crystal & space group & case & theory & remark & result \\
\hline
YAsS$_{3}$ & Pnma, No. 62 & Zr atom occupying an Y lattice site & ML-r2SCAN+rVV10 with HSE06 band edges & further charges may be stable & transition level above valence band (0/-1) 1.57 eV \\
YN2 & I4/mmm & Y migration by the vacancy mechanism, path: the easiest & ML-r2SCAN on a learned potential's paths & - & migration barrier 1.80 eV \\